{"compound": "Li3Sb2NbO6", "space_group": "#63", "method": "ML-DFT-r2SCAN", "cohesive energy (E_coh) [eV atom⁻¹]": 4.86}
{"compound": "Mo5TiGe2", "space_group": "#115", "method": "ML-DFT-r2SCAN", "bulk modulus of elasticity [GPa]": 235}
{"compound": "Cu2SrBa", "space_group": "#59", "method": "ML-DFT-r2SCAN", "maximum local magnetic moment [Bohr magnetons]": 0.048}
{"compound": "Al3PdCa3Ge2", "space_group": "#189", "method": "ML-DFT-r2SCAN", "R(550 nm) [%]": 53.5}
{"compound": "CuIn2Se3S", "space_group": "P1", "method": "ML-r2SCAN+rVV10", "stiffness matrix element C44 [GPa]": 18.2}
{"compound": "La2SiO4Te", "space_group": "#57", "method": "ML-r2SCAN+U", "Debye temperature (ΘD) [K]": 371}
{"compound": "CaH4Se3", "space_group": "#188", "method": "ML-r2SCAN+rVV10 shifted to the HSE06 gap", "589 nm absorption coefficient due to k-conserving transitions [per μm]": 0.0}
{"compound": "Tl2MgCaF10", "space_group": "#147", "method": "ML-r2SCAN + spin-orbit coupling", "spin-orbit-induced spin splitting in the valence band [meV]": 0.00}
{"compound": "Sr2CeZrSb3N7", "space_group": "Pm", "method": "ML-r2SCAN shifted to the HSE06 gap", "589 nm absorption coefficient due to k-conserving transitions [per μm]": 15.7}
{"compound": "Al3PdSr", "space_group": "#119", "method": "ML-DFT-r2SCAN", "absorptive part ε2 of the interband dielectric function averaged from 800 to 2500 nm": 30.4}
{"compound": "Ba3VAs4", "space_group": "Pbca", "method": "ML-r2SCAN+rVV10", "splitting of the top two valence bands [eV]": 0.002}
{"compound": "Au3InSn3", "space_group": "R-3", "method": "ML-DFT-r2SCAN", "N(EF) with SOC [per eV per atom]": 0.377}